Properties predicted by machine learning for real and hypothetical materials (not simulated directly).

[ML-r²SCAN] Mn2In3Co3 (P6/mmm): cohesive energy = 3.40 eV/atom
[ML-r²SCAN] BiAlO₃ (C2/c, no. 15), (111) facet: tensile surface stress averaged over directions = 0.40 N/m
[ML-r²SCAN] Zn₂Ga₇Co₅Ni₁₀ (Pmmm, no. 47): interband ε2 (3 eV) = 9.0
[ML-r²SCAN+rVV10] C₁₂H₁₂FNO₃ (P1̄, no. 2): distance to the next conduction band = 0.08 eV
[ML-r²SCAN+rVV10] NiSnSe₃ (Pnma, no. 62): states at Fermi level with spin-orbit coupling = 0.219 per eV per atom
[ML-r²SCAN] LaYPd₂ (Amm2, no. 38): least unscreened plasma energy over polarisations = 3.50 eV
[ML-r²SCAN] La₂Ga₄Cu₄PdPt₄ (R3, no. 146): elastic constant (C33) = 174 GPa
[ML-r²SCAN] LuMn4In8 (R3c): log moment slope with log volume = 0.68
[ML-r²SCAN] InLaIrGa (Amm2) (remark: probably metallic, and in good metals electrons carry most of the heat): minimum lattice thermal conductivity = 0.506 W/(m K)
[ML-r²SCAN] Zr₁₂AgAu₃ (P4/mmm, no. 123): unscreened plasma energy of free electrons = 3.22 eV
[ML-r²SCAN] Sr₃Si₄Se₆ (P2₁/m, no. 11), for T = 300 K: tunnelling percent of conductivity = 21.6
[ML-r²SCAN] CaGaSn (P63/m): interband ε2 (0.75 eV) = 12.7
[ML-r²SCAN+U] CoNi(SeO₄)₂ (P2₁/m, no. 11), (010) facet: estimated gap at face = 2.65 eV
[ML-r²SCAN+U] CaFeSi₂O₆ (C2/c, no. 15), (010) facet: tensile surface stress averaged over directions = 1.21 N/m
[ML-r²SCAN] Ir2Ge2P (Cmcm): net magnetic moment = 0.000 μB per atom
[ML-HSE06 + spin-orbit coupling] Ge0.96875Sn0.03125/Al0.625Ga0.375As0.25Sb0.75 on InAs(001): estimated first layer's gap = 0.108 eV